{"compound": "Sc2GeS4", "space_group": "#227", "method": "ML-r²SCAN", "hole effective mass [m_e]": 0.49}
{"compound": "ZrTiP2H2Se8", "space_group": "#15", "method": "ML-r²SCAN+rVV10", "hole effective mass [m_e]": 1.31}
{"compound": "YbBO3", "space_group": "#2", "method": "ML-r²SCAN+U", "hole effective mass [m_e]": 4.5}
{"compound": "Ba2TiNO6", "space_group": "#71", "method": "ML-r²SCAN+U", "hole effective mass [m_e]": 2.74}
{"compound": "AgAlBr4", "space_group": "#82", "method": "ML-r²SCAN+rVV10", "hole effective mass [m_e]": 3.8}
{"compound": "Mn2V3F10", "space_group": "#12", "method": "ML-r²SCAN+U", "hole effective mass [m_e]": 20.6}
{"compound": "Sn2SiO4", "space_group": "#13", "method": "ML-r²SCAN+rVV10", "hole effective mass [m_e]": 1.60}
{"compound": "BaB4O6F2", "space_group": "#14", "method": "ML-r²SCAN", "hole effective mass [m_e]": 11.8}
{"compound": "TlYSb2Se6", "space_group": "#4", "method": "ML-r²SCAN+rVV10", "hole effective mass [m_e]": 0.73}
{"compound": "NaHoMo2O8", "space_group": "#60", "method": "ML-r²SCAN", "hole effective mass [m_e]": 3.9}
{"compound": "MgGa2GeSb4", "space_group": "#121", "method": "ML-r²SCAN", "hole effective mass [m_e]": 0.313}
{"compound": "CsRbP2O4", "space_group": "#5", "method": "ML-r²SCAN", "hole effective mass [m_e]": 4.3}
{"compound": "HgGa4P4Se", "space_group": "#160", "method": "ML-r²SCAN", "hole effective mass [m_e]": 0.60}
{"compound": "CoFeIrO4", "space_group": "Imma", "method": "ML-r²SCAN+U", "hole effective mass [m_e]": 1.96}
{"compound": "YCu2Bi3F18", "space_group": "#225", "method": "ML-r²SCAN", "hole effective mass [m_e]": 1.32}
{"compound": "B12CN3F24", "space_group": "#82", "method": "ML-r²SCAN", "hole effective mass [m_e]": 36}
{"compound": "Fe10H10FNO3S", "space_group": "P-1", "method": "ML-r²SCAN+rVV10", "hole effective mass [m_e]": 18.0}
{"compound": "LiCaYO3", "space_group": "Cmcm", "method": "ML-r²SCAN", "hole effective mass [m_e]": 2.15}
{"compound": "Sc2Se5", "space_group": "#87", "method": "ML-r²SCAN+rVV10", "hole effective mass [m_e]": 0.57}
{"compound": "CsHgAlF6", "space_group": "#1", "method": "ML-r²SCAN", "hole effective mass [m_e]": 9.2}
{"compound": "Na2ZnSi2I10", "space_group": "#62", "method": "ML-r²SCAN+rVV10", "hole effective mass [m_e]": 2.96}
{"compound": "Ba3RaCa8W4O24", "space_group": "I4/m", "method": "ML-r²SCAN+U", "hole effective mass [m_e]": 5.4}
{"compound": "ZnCoGe2O6", "space_group": "#12", "method": "ML-r²SCAN+U", "hole effective mass [m_e]": 10.0}
{"compound": "Ga3MoRhO9", "space_group": "#139", "method": "ML-r²SCAN", "hole effective mass [m_e]": 2.18}